Machine-learning estimates, not calculations

Q: What does ML-DFT-HSE06 give for B at the La position neighboring Ge at the La position in hexagonal La2O3 [P-3m1] (remark: shallow levels aren't counted)?
A: The Ec − ε(-3/-5) is 0.46 eV.

Q: What does ML-estimated DFT-HSE06 give for substitutional Si neighboring Be at an interstitial site in cubic diamond (C)?
A: The binding energy Eb (isolated defects minus complex) for (Si_C–Be_i)× from Si_C× + Be_i× is 0.08 eV.

Task: estimate the ML-DFT-r2SCAN result for Ca migration by the vacancy mechanism in NiSi2 [Fm-3m] (fluorite-type, on Si's site, paired with a vacancy of Si).
Answer: migration barrier 2.13 eV

Task: estimate the ML-DFT-HSE06 result for C on Si's site next to interstitial vanadium (V, which isn't a vacancy) in 3C-SiC [F-43m] (remark: shallow levels aren't counted).
Answer: ε(+1/0) − Ev 1.91 eV

Q: What does ML-DFT-HSE06 give for B at the Zr position neighboring F at the O position in monoclinic ZrO2 [P21/c]?
A: The binding energy Eb (isolated defects minus complex) for (B_Zr–F_O)′ from B_Zr′′ + F_O• is 0.91 eV.

Task: estimate the ML-DFT-HSE06 result for Mo at the Ga position neighboring vanadium at an interstitial site in GaAs.
Answer: binding energy Eb (isolated defects minus complex) for neutral pair from neutral constituents 1.08 eV

Task: estimate the estimated DFT-HSE06 result for Mo at the Al position neighboring Mn at an interstitial site in theta-Al2O3 (remark: shallow levels aren't counted).
Answer: ε(+4/+3) − Ev 1.4 eV

Q: What does surrogate DFT-HSE06 give for Ge at the Zr position neighboring an O self-interstitial in ZrHfO4 [Pc] (an ordered alloy)?
A: The binding energy Eb (isolated defects minus complex) for Fermi energy at the conduction band edge is 0.19 eV.

Task: estimate the ML-predicted DFT-HSE06 result for Pd at the Ge position neighboring H at an interstitial site in zinc-blende SiGe [F-43m] (an ordered alloy) (remark: shallow levels aren't counted).
Answer: ε(-1/-2) − Ev 1.08 eV

Task: estimate the estimated DFT-HSE06 result for Cu at an interstitial site neighboring a Si self-interstitial in α-quartz SiO2.
Answer: binding energy Eb (isolated defects minus complex) for neutral pair from neutral constituents 2.97 eV

Task: estimate the ML-estimated DFT-HSE06 result for Nb on B's site next to Sc on B's site in h-BN [P63/mmc].
Answer: binding energy Eb (isolated defects minus complex) for Fermi energy at the conduction band edge 0.94 eV

Q: What does ML-predicted DFT-HSE06 give for Be at an interstitial site neighboring Na at an interstitial site in GaN (remark: shallow levels aren't counted)?
A: The Ec − ε(+3/+1) is 0.31 eV.